Estimates, from a fitted model

For each compound: ML-estimated Youngs modulus [GPa]; ML-estimated atomic volume [Å³ per atom]
Ta0.73Fe0.27 (R-3m), 260 16.1
GdY0.09Co2.91, 110 15.3
RuTaC2, 440 10.6
PtB2, 240 9.6
NbAu3, 140 16.8
Ti0.21Nb0.79C (Fm-3m), 500 10.9
HfNbTaTiZrNO4, 270 12.5
Y5Si2.7Ge0.3, 130 24
Ti0.74V0.26C, 480 10.1
P0.4Ti0.6C0.33O0.58, 200 12.1
Ti0.36Mn0.64C, 330 9.4
BC4O8Rb, 30 13.1
Ba0.42Pt4Sb7Si5 (Im-3), 110 22
Sr7C4N24, 58 14.3
LaHfZrTaNiC5, 290 12.9
Al5Ni4Ru0.15Pt0.85, 190 12.5